# Surrogate-model predictions (not first-principles results)

Crystal & Space group & Method & Bulk modulus [GPa] \\
\hline
N3 Pr3 Se2 Si1 & R$\bar{3}$ & ML-DFT (PBEsol) & 91 \\
Nb2 Os1 Pt3 & Cm & ML-DFT (r2SCAN) & 277 \\